Estimates, from a fitted model

For each compound: ML-estimated volume per atom [Å³]; ML-estimated heat of formation [eV atom⁻¹]
LiNb0.6Pa0.4In0.0024O3 | 11.42, -3.0
CsUAsSe6 | 31.4, -0.8
ThH6NO2F5 | 9.95, -2.0
Th2In3Ge2Te8 | 31.9, -0.72
PuP4Rh6 | 14.39, -0.9
PuSi3 | 16.90, -0.48
UHg3Te3O12 | 16.04, -1.4
ThAg3F7 | 14.97, -2.6